Machine-learned estimates follow: all values approximate what the named method would give, and none is a calculation or measurement. Some random noise has been added.

Our ML-estimated HSE06 estimate of the association energy (energy released on pairing, with all species neutral) for the nearest-neighbour configuration of a single Cu atom replacing Si and a single Ni interstitial in SiGe, ordered as zinc blende (the real alloy is random) is 1.4 eV.
Using ML-estimated HSE06, we find that the pair binding strength (energy by which the neutral pair lies below its separate neutral constituents) for a single Pd interstitial and Ga at a site normally held by Ge in adjacent positions in the SiGe, ordered as zinc blende (the real alloy is random) lattice is 0.78 eV.
In the ML-estimated HSE06 description of the nearest-neighbour configuration of Pd at an interstitial site and substitutional Pt in silicon, the pair binding energy (energy of the isolated neutral defects minus that of the neutral pair) is 1.44 eV.
At the ML-estimated HSE06 level, the binding energy (cost of moving the two defects far apart, all species neutral) for a defect pair in SiGe with substitutional Re on the Ge site next to F at a site normally held by Ge is 1.3 eV.
For a system consisting of N substituting for Ge with W on the Ge sublattice as its nearest neighbour in SiGe, the ML-estimated HSE06 neutral complex binding energy is about 1.7 eV.
The short answer is that the ML-estimated HSE06 binding energy (neutral pair relative to its separate neutral parts, positive if bound) for Si with substitutional Bi sitting right next to an interstitial Ru atom is 0.71 eV.
For the defect-pair binding energy of an interstitial C atom and Cr occupying one Si site side by side in SiGe, ordered as zinc blende (the real alloy is random) (remark: all defects neutral), ML-estimated HSE06 yields 2.4 eV.
Checked the ML-estimated HSE06 neutral binding energy (referenced to the two isolated neutral defects, positive if pairing is favoured) for a complex of one H atom in an interstitial position and one Cr atom in an interstitial position at nearest-neighbour separation in SiGe, ordered as zinc blende (the real alloy is random) and got 1.3 eV.
ML-estimated HSE06 | a single Ta interstitial paired with W on a host lattice site at nearest-neighbour distance in Ge (Fd-3m) | pair binding strength (energy by which the neutral pair lies below its separate neutral constituents) | 2.54 eV
If ML-estimated HSE06 is used for the 1NN complex of substitutional Bi on the Si site with Se occupying one Si site in SiGe, ordered as zinc blende (the real alloy is random), the resulting neutral binding energy (referenced to the two isolated neutral defects, positive if pairing is favoured) is 0.4 eV.
The ML-estimated HSE06 functional places the defect-pair binding energy (all species neutral, positive for attraction) for a defect pair in SiGe with substitutional Ru on the Ge site next to substitutional Sb on the Si site at 1.5 eV.
We consider silicon containing F at an interstitial site attached to a dopant-vacancy complex of composition Be2V (remark: all defects neutral), for which the ML-estimated HSE06 interstitial-to-cluster binding energy is 3.1 eV.
Modelling a single Al interstitial adjacent to the W_i defect in Si (Fd-3m) with ML-estimated HSE06, one finds that the binding energy (drop in energy from two distant neutral defects to one neutral pair) is about 0.79 eV.
Here the binding energy for an extra S atom between lattice sites paired with one N atom in an interstitial position at nearest-neighbour distance in germanium (remark: all defects neutral) is given by ML-estimated HSE06 as 2.12 eV.
If you need the pair binding energy for interstitial Mo with substitutional Na as its nearest neighbour in Si (remark: all defects neutral), ML-estimated HSE06 gives about 2.81 eV.
In the ML-estimated HSE06 description of interstitial N added to a vacancy decorated with three Bi on adjacent substitutional sites in Ge (remark: all defects neutral), the interstitial-to-cluster binding energy is 1.7 eV.
